A fitted model's guesses (not calculations)

Q: What does ML-r2SCAN give for Ti2NbAlN3 [Immm, #71]?
A: The 12 component of the elastic stiffness tensor in Voigt notation is 144 GPa.

Task: estimate the ML-r2SCAN+U result for GaMoO4 [Cmmm, #65].
Answer: 12 component of the elastic stiffness tensor in Voigt notation 45 GPa

Q: What does ML-r2SCAN give for BaMgO2 [P63/mmc]?
A: The 12 component of the elastic stiffness tensor in Voigt notation is 66 GPa.

Task: estimate the ML-r2SCAN result for RhMg2Pb [P4/mmm, #123].
Answer: 12 component of the elastic stiffness tensor in Voigt notation 58 GPa

Q: What does ML-r2SCAN give for Sc2AlAsPdRh [P31m, #157]?
A: The 12 component of the elastic stiffness tensor in Voigt notation is 109 GPa.

Task: estimate the ML-r2SCAN result for Ca2FePt4Si3 [P-4m2, #115].
Answer: 12 component of the elastic stiffness tensor in Voigt notation 84 GPa

Task: estimate the ML-r2SCAN result for AlNi9Pd6Pt6Rh [P4/mmm, #123].
Answer: 12 component of the elastic stiffness tensor in Voigt notation 159 GPa

Task: estimate the ML-r2SCAN+rVV10 result for LaTe2H [Pm].
Answer: 12 component of the elastic stiffness tensor in Voigt notation 18 GPa

Q: What does ML-r2SCAN+rVV10 give for Bi2SiS5 [Pna21]?
A: The 12 component of the elastic stiffness tensor in Voigt notation is 19 GPa.

Task: estimate the ML-r2SCAN result for YMg2Ir3 [P4/mmm, #123].
Answer: 12 component of the elastic stiffness tensor in Voigt notation 107 GPa

Q: What does ML-r2SCAN give for Ca3SnO4 [C2]?
A: The 12 component of the elastic stiffness tensor in Voigt notation is 55 GPa.

Q: What does ML-r2SCAN give for Hf4V21Mo8Pt3 [P-6m2, #187]?
A: The 12 component of the elastic stiffness tensor in Voigt notation is 146 GPa.

Q: What does ML-r2SCAN give for Y2Rh3Ir2B4 [Fmmm, #69]?
A: The 12 component of the elastic stiffness tensor in Voigt notation is 117 GPa.

Task: estimate the ML-r2SCAN result for Co3NiIn4 [P6_3/m, #176].
Answer: 12 component of the elastic stiffness tensor in Voigt notation 77 GPa

Task: estimate the ML-r2SCAN result for Rh5AuFe6 [Cmmm, #65].
Answer: 12 component of the elastic stiffness tensor in Voigt notation 138 GPa

Task: estimate the ML-r2SCAN result for Zn3Mo3Al2 [R32, #155].
Answer: 12 component of the elastic stiffness tensor in Voigt notation 117 GPa

Task: estimate the ML-r2SCAN result for YHf2N3 [P-3m1, #164].
Answer: 12 component of the elastic stiffness tensor in Voigt notation 123 GPa

Task: estimate the ML-r2SCAN result for Ca3Ag3SnAu13 [Imm2, #44].
Answer: 12 component of the elastic stiffness tensor in Voigt notation 86 GPa

Q: What does ML-r2SCAN+rVV10 give for MgAgPt2Se4 [I4/mcm]?
A: The 12 component of the elastic stiffness tensor in Voigt notation is 63 GPa.

Task: estimate the ML-r2SCAN result for Ba2LiTiBi2 [P-4m2].
Answer: 12 component of the elastic stiffness tensor in Voigt notation 20 GPa

Task: estimate the ML-r2SCAN result for Cr2FePtN [P4/mmm, #123].
Answer: 12 component of the elastic stiffness tensor in Voigt notation 104 GPa

Q: What does ML-r2SCAN give for TlMn2Ge17 [Fd-3m]?
A: The 12 component of the elastic stiffness tensor in Voigt notation is 36 GPa.

Q: What does ML-r2SCAN give for Nd2Pd2Cd [P4/mbm, #127]?
A: The 12 component of the elastic stiffness tensor in Voigt notation is 67 GPa.

Task: estimate the ML-r2SCAN+U result for YZn2F8 [C2/m, #12].
Answer: 12 component of the elastic stiffness tensor in Voigt notation 43 GPa